Estimates for ideal, clean interfaces

formula, functional, remark, work of separation [J/m²]
fcc Co(100)/YPt₃(111), estimated r2SCAN+rVV10, -, 3.4
Ta₃N₅(110)/Bi₂GeO₅(100), estimated r2SCAN+rVV10, -, 1.7
Ni₂B(110)/Ac(111), estimated r2SCAN+rVV10, -, 4.1
Cr₂O₃(0001)/CaMg₂Bi₂(0001), estimated r2SCAN+rVV10, -, 2.8
Fm-3m TaC(100) on Pa-3 MgSe2(100), estimated r2SCAN+rVV10, this method failed a lab check: work of separation, 0.9
I4/mcm CuAl2(101) on 4H SiC(10-10), estimated r2SCAN+rVV10, this method failed a lab check: work of separation, 2.8
P-6m2 TaN(10-10) on P42/mnm SnO2(110), estimated r2SCAN+rVV10, this method failed a lab check: work of separation, 1.3
Li(110) on an Al₂O₃(100) (β-gallia structure) substrate, estimated r2SCAN+rVV10, this method failed a lab check: a work of adhesion's change between two substrates, 0.9
YAg(110)/MgSiN₂(010), estimated r2SCAN+rVV10, this method failed a lab check: work of separation, 1.8
MoN(101̄0)/Ra(100), estimated r2SCAN+rVV10, -, 1.2
Fe₄N(100)/FeNi₃(100), estimated r2SCAN+rVV10, -, 5.3
V₂GaC(101̄0)/Ag(110), estimated r2SCAN+rVV10, -, 1.7
Pm-3m HoHg(100) on Fm-3m NdSb(100), estimated r2SCAN+rVV10, -, 1.8
LiGa(111)/Ag₂ZnSiS₄(010), estimated r2SCAN+rVV10, this method failed a lab check: work of separation, 0.7
MgMoN₂(101̄0)/Ba₅Nb₄O₁₅(0001), estimated r2SCAN+rVV10, -, 1.3
TaAs(001)/Cu₃Al(100), estimated r2SCAN+rVV10, -, 4.1